Rough figures, taken from calculations and perturbed at random.

Modelling P-43m Cu3TaS4(110) on Fdd2 Sr3P4(010) with approximate r2SCAN+rVV10 with HSE06 band edges, one finds that the valence offset (film less substrate) is -1.3 eV.
For P-4m2 Si3Ge(112) [diamond structure (110)] on Fm-3m HgF2(110), we find the approximate r2SCAN+rVV10 with HSE06 band edges valence offset (film less substrate) to be 1.9 eV.
With approximate r2SCAN+rVV10 with HSE06 band edges, the valence offset (film less substrate) for Ho2O3(110) with a CaF2(110) overlayer (remark: 4f levels left out) is about -2.95 eV.
Note that the approximate r2SCAN+rVV10 with HSE06 band edges valence offset (film less substrate) for I-42d AgAlSe2(101) on Fm-3m PbSe(100) is -0.2 eV.
Note that the approximate r2SCAN+rVV10 with HSE06 band edges valence offset (film less substrate) for MgV2O6(001) with a triclinic HfZrO4(101) [baddeleyite (-101)] overlayer is 0.9 eV.
With approximate r2SCAN+rVV10 with HSE06 band edges, the valence offset (film less substrate) for R-3 MnTiO3(0001) on Fm-3m Rb2Te(111) is -0.64 eV.
For As2Se3(010) with a GdInO3(10-10) overlayer (remark: 4f levels left out), approximate r2SCAN+rVV10 with HSE06 band edges gives the valence offset (film less substrate) as about -0.6 eV.
The approximate r2SCAN+rVV10 with HSE06 band edges functional places the valence offset (film less substrate) for RbN3(101) with a Ca2Sn(101) overlayer at 4.04 eV.
Our approximate r2SCAN+rVV10 with HSE06 band edges estimate of the valence offset (film less substrate) for Nb2O5(100) with an AlP(110) overlayer is 2.2 eV.
For Immm Na2PtO2(001) on I41/amd HfSiO4(110), the valence offset (film less substrate) expected from approximate r2SCAN+rVV10 with HSE06 band edges is 5.23 eV.
The approximate r2SCAN+rVV10 with HSE06 band edges valence offset (film less substrate) for Ba2ZrS4(001) with a Bi2Se3(0001) overlayer is about -0.1 eV.
